Estimated by a model fitted to DFT

- monoclinic ZrO2 (P21/c), Ba on Zr's site next to Si on Zr's site: ML-estimated HSE06 (remark: shallow levels aren't counted) (0/+1) CTL above the VBM 0.6 eV
- m-hafnia, (Ba_Hf–Si_O) defect complex: ML-HSE06 pair binding energy (> 0 is attractive) for neutral pair from neutral constituents 5.2 eV
- wurtzite GaN (P63mc), Cd on Ga's site next to interstitial Cl: ML-HSE06 (remark: shallow levels aren't counted) (-1/0) CTL above the VBM 2.83 eV
- zinc-blende InP (F-43m), Fe on In's site next to Sn on In's site: surrogate HSE06 pair binding energy (> 0 is attractive) for Fe_In⁰ + Sn_In⁺¹ -> (Fe_In–Sn_In)⁺¹ -0.01 eV